Estimates, from a fitted model

For each compound: ML-estimated static dielectric constant; ML-estimated dielectric constant ε_∞; ML-estimated elastic modulus E [GPa]; ML-estimated bulk modulus [GPa]
Cs2SrAg6Mo2S11 9.2, 5.3, 29.6, 25.9
Cs2GeBr6 6.8, 3.4, 15.2, 11.7
Ba0.85Sr0.15TiS3 61, 10, 70, 58
MgSi3Se7 7.6, 5.5, 32.0, 24.5
Ca2MgMoO6 19.7, 4.3, 196, 140
Si1.92Mo0.08O3 5.5, 2.8, 80, 43.3
Ba2Nb2O7 (Cmc21) 54, 4.3, 133, 91
Ti0.25Zr0.235V0.015Hf0.25Sn0.25O2 28.7, 4.8, 201, 182